Estimates, from a fitted model

Each compound, then its ML-estimated elastic modulus [GPa]
NiH4N2, 59
K2MgFe4P, 52
Y0.98Sr0.02CrO3, 260
Mn2K3, 10
InZn3N, 90
NbGe5, 210
sodium nickel phosphate, 120
Ta3Ge, 220
MoEuClO4, 71
PrEuO3, 160
MgSiRh6C4, 210
Ti0.65Ta0.1089Zr0.0011V0.24C, 470
YbSe3 (No. 62), 54
P0.98Sb0.02Pd3, 110
InEu, 49
KAgS, 41